# Machine-learning estimates for real and hypothetical materials (not calculations)

As2Te3(001) with a RhSi(100) overlayer
functional: ML-r2SCAN+rVV10
remark: this method failed a lab check
work of separation: 1.02 J/m^2

Ba2Ge2Se3 in R-3m, no. 166, (01-18) facet
functional: ML-r2SCAN+rVV10
specific surface energy: 0.38 J/m^2

β-Ga2O3/β-Al1.5In0.5O3 on β-Al0.75Ga1.25O3(010)
functional: an ML model of a dielectric-dependent hybrid+SOC
remark: this method failed a lab check
conduction band offset (β-Al1.5In0.5O3 relative to β-Ga2O3): 0.78 eV

Ir3SbTe2 in P63/mmc, (0001) surface
functional: ML-RPBE
energy of hydrogen adsorption with the revised Perdew–Burke–Ernzerhof (RPBE) functional: -0.08 eV

KNaNbOF5 in Pna21
functional: ML-r2SCAN meta-GGA
formation energy from the elements: -3.25 eV atom⁻¹

Ge5Te4Se in Imm2, no. 44, (100) facet, from the bulk band edges
functional: ML-r2SCAN+rVV10
ionization potential (IP): 4.35 eV

Tl2PbBr6 in Fm-3m, no. 225
functional: ML-r2SCAN meta-GGA
formation energy from the elements: -0.83 eV atom⁻¹

Nb6SnGa in Pm-3, no. 200
functional: ML-r2SCAN meta-GGA
intraband plasma frequency: 3.84 eV

amorphous Ta0.77Sr0.23O2.155
functional: ML-r2SCAN+rVV10
remark: a learned potential made the glass
dens.: 7.10 g/cm^3

a-ZrO2 covered by crystalline Hf3InC4, with 4.5 O/nm² at the interface
functional: ML-r2SCAN meta-GGA
remark: a learned potential made the glass
unrelaxed work of separation: 4.05 J/m^2

Ba2EuNbO6 in C2/m, no. 12
functional: ML-r2SCAN meta-GGA
r2SCAN electronic dielectric constant: 4.78

ScPd2Ga/AlGaN2(10-10) interface
functional: ML-r2SCAN with HSE06 band edges
remark: this method failed a lab check
φ_Bn: 1.70 eV

C2H6CuISe in P21/c, no. 14, tellurium replacing selenium
functional: ML-DD-RSH-CAM
remark: further charges may be stable
trap level E_t − E_v (1+/0): 0.88 eV

Cs2HgIn2 in I4/mmm
functional: ML-r2SCAN+rVV10
rigidity modulus: 6.8 GPa

AgCu9Au4 in I4/mcm, no. 140
functional: ML-r2SCAN meta-GGA
rigidity modulus: 38.6 GPa

P63/mcm Nb5N6(10-10) on Fm-3m CaO(100), fit 2
functional: ML-r2SCAN+rVV10 with HSE06 band edges
remark: this method failed a lab check
φ_Bn: 1.31 eV